# Approximate values from a learned model (not first-principles results)

ML-r²SCAN predicts that NaK2NO4 (Pnma, No. 62) (remark: without LO-TO splitting) has a highest zone-center phonon frequency of 1160 cm-1.
an ML model of an optimally tuned hybrid with spin-orbit coupling gives Ag2CuLu3Sr3S9 (Pca21, No. 29) a predicted band gap of 2.75 eV.
ML-r²SCAN+rVV10 predicts that a-In9Sb3Te88 (at.%) (remark: a learned potential made the glass) has a Young's modulus of 20.5 GPa.
ML-HSE06 predicts that the (1-11) surface of HfZrO4 (P-1) (from the bulk band edges) has an ionization energy of 7.87 eV.